Machine-learning estimates for real and hypothetical materials

crystal  space group  case  theory  remark  result
a-As–Te–Se (5 at.% As, 29 at.% Te and 66 at.% Se)  -  -  ML-r²SCAN+rVV10  a learned potential made the glass  Young's modulus E 15 GPa
LaMnSbO  P4/nmm  -  ML-DFT-r2SCAN  without LO-TO splitting  highest optical phonon frequency at Γ 395 cm-1
Sr2YSbO6  R-3  -  ML-DFT-r2SCAN  -  formation energy per atom -2.9 eV per atom
SrP2O6  C2/c  iron incorporated on the phosphorus sublattice (Fe_P), at the defect's most favorable μ limit  ML-r²SCAN with HSE06 band edges  further charges may be stable  midgap formation energy 1.0 eV
Zr2Rh/Ge (111) Schottky junction  -  -  ML-r²SCAN with HSE06 band edges  this method failed a lab check  φBn 0.5 eV
K6BeO4  P63mc  -  ML-DFT-HSE06  -  estimated E_gap 3.2 eV
Ta3Ge2 (tantalum germanide)  P6_3mc  (10-10) slab  ML-DFT-r2SCAN  -  vacuum work function 4.6 eV
SrLa3GaSnPt3  P-3m1  -  ML-DFT-r2SCAN  -  plasma frequency 2.6 eV
intermetallic Mg3TiNi2  Fd-3m  -  ML-DFT-r2SCAN  -  intrinsic resistivity at 300 K 30 μΩ cm
intermetallic In6SnPt3Pb2  P6_3/mcm  -  ML-DFT-r2SCAN  -  plasma frequency 4.7 eV
CaY2BeO5  Pna21  -  ML-DFT-r2SCAN  -  ion-clamped dielectric constant (r²SCAN) 3.9
a-SnGaSiZnOx (Sn:Ga:Si:Zn = 56:23:13:8)  -  -  ML-r²SCAN+rVV10  a learned potential made the glass  mass density ρm 5.7 g cm⁻³
Nb4B  P-4m2  -  ML-DFT-PBEsol  -  intrinsic resistivity at 300 K 55 μΩ cm
PbHf2GeO8  I-42m  -  ML-DFT-r2SCAN  -  B0 195 GPa
intermetallic Sc2HfAg  P4/mmm  (102) slab  ML-DFT-r2SCAN  -  vacuum work function 3.7 eV
TbSc2N3 (terbium scandium nitride)  P-3m1  titanium incorporated on the nitrogen sublattice (Ti_N)  ML-r²SCAN with HSE06 band edges  further charges may be stable; 4f levels left out  charge-state transition level (+/0) referenced to the VBM 0.7 eV
1L MoSe2/ZrN (100)  -  -  ML-r²SCAN+rVV10  -  unrelaxed work of separation W_sep 1.1 J m-2
LuV2Au2F8 (lutetium vanadium gold fluoride)  C2/m  -  ML-r²SCAN+U  -  B0 59 GPa
InZn3Ga2Te4  P2/m  -  ML-r²SCAN+rVV10  -  estimated E_gap 0.0 eV
Li3CaCuS3 (lithium calcium copper sulfide)  R3m  -  ML-DFT-r2SCAN  -  static k value 11
Zr3Cu4Si2/3C-SiC (100) Schottky junction  -  -  ML-DFT-r2SCAN  -  interfacial energy 1.8 J m-2
Mn3Si/InGaP2 (110) Schottky junction  -  -  ML-r²SCAN with HSE06 band edges  this method failed a lab check  φBn 0.7 eV
Cr3Si/ZnO (10-10) Schottky junction  -  -  ML-DFT-r2SCAN  -  interfacial energy 1.9 J m-2
BaNi7Te2Ir  C2  -  ML-DFT-r2SCAN  -  estimated E_gap 0.0 eV
amorphous Si71Ti17Y6Ni6 oxynitride with 32% N  -  -  ML-r²SCAN+rVV10  a learned potential made the glass  Young's modulus E 120 GPa
intermetallic YZnSn2  P4/mmm  neutral tin monovacancy (V_Sn), Sn-rich conditions  ML-DFT-r2SCAN  -  E_form 0.4 eV
a-Mg-Sr-Al-O-N (cation ratio Mg:Sr:Al = 88:10:2, N/(N+O) = 0.19)  -  -  ML-r²SCAN with HSE06's shift  a learned potential made the glass; this method failed a lab check  estimated Tauc gap 3.0 eV
amorphous Hf43Co31La22Sc4 oxide  -  -  ML-r²SCAN with HSE06's shift  a learned potential made the glass; this method failed a lab check  estimated Tauc gap 4.3 eV
Na2TiTeO6  P21/c  (112) surface  ML-DFT-r2SCAN  -  specific surface energy 1.2 J m-2
Sr4PtN (strontium platinum nitride)  C2/c  -  ML-DFT-r2SCAN  -  intrinsic resistivity at 300 K 44 μΩ cm
1L Sb2Te3/NbC (100)  -  -  ML-r²SCAN+rVV10  -  unrelaxed work of separation W_sep 0.7 J m-2
BaLaAlHfO6  R3  vacancy-mediated oxygen self-diffusion, ion charge: -2, path: the easiest  ML-r²SCAN on a learned potential's paths  -  E_mig 0.5 eV